At the ML-r²SCAN+rVV10 level, monoclinic C5H5ClCuFe3O2 (space group P21/c) shows an effective mass of electrons of 10.1 m₀.

According to ML-r²SCAN+rVV10, triclinic C11H18N4O5SZn (space group P-1) has an effective mass of electrons of 8.3 m₀.

According to ML-r²SCAN+rVV10, trigonal Ge3H7SN (space group P3m1) has an effective mass of electrons of 0.57 m₀.

At the ML-r²SCAN+rVV10 level, orthorhombic AcGd7S12 (space group Pnma) shows an effective mass of electrons of 0.70 m₀.

According to ML-r²SCAN+rVV10, monoclinic Se6H6BrCuNO4 (space group P21/c) has an effective mass of electrons of 14.4 m₀.

According to ML-r²SCAN+rVV10, orthorhombic RbBr3 (space group Pnma) has an effective mass of electrons of 6.5 m₀.

At the ML-r²SCAN+rVV10 level, O6H8Mg2 (space group P21/c) shows an effective mass of electrons of 0.49 m₀.

At the ML-DFT-r2SCAN level, monoclinic Zn2HfO4 (space group C2/m) shows an effective mass of electrons of 0.38 m₀.

According to ML-r²SCAN+U, tetragonal Zn(NO3)2 (space group I-42d) has an effective mass of electrons of 5.1 m₀.

At the ML-r²SCAN+U level, monoclinic TlUF5 (space group P21/c) shows an effective mass of electrons of 26.3 m₀.

At the ML-r²SCAN+U level, triclinic Li2MnFeAuF11 (space group P-1) shows an effective mass of electrons of 7.7 m₀.

At the ML-DFT-r2SCAN level, triclinic GaAl7Te16O44 (space group P1) shows an effective mass of electrons of 3.3 m₀.